Zn-Sn compound Zn$_{3}$Sn in Pmmn by ML-r²SCAN → DOS(E$_{F}$) 0.287 per eV per atom
La$_{2}$Pd$_{4}$Ge$_{3}$W in P-4m2 by ML-r²SCAN → DOS(E$_{F}$) 0.661 per eV per atom
HfAl3 in I4/mmm by ML-r²SCAN → DOS(E$_{F}$) 0.256 per eV per atom
titanium zirconium carbide TiZr$_{4}$C$_{4}$ in I4/m by ML-r²SCAN → DOS(E$_{F}$) 0.333 per eV per atom
Y-Hf-Rh-Ir compound YHfRhIr in F-43m by ML-r²SCAN → DOS(E$_{F}$) 0.609 per eV per atom
La$_{4}$Sb$_{2}$PO in P2/m by ML-r²SCAN+rVV10 → DOS(E$_{F}$) 0.327 per eV per atom
VCuNi$_{5}$Ge$_{2}$B in C2/m by ML-r²SCAN → DOS(E$_{F}$) 0.479 per eV per atom
AgAu2Si6 in C2/m by ML-r²SCAN → DOS(E$_{F}$) 0.178 per eV per atom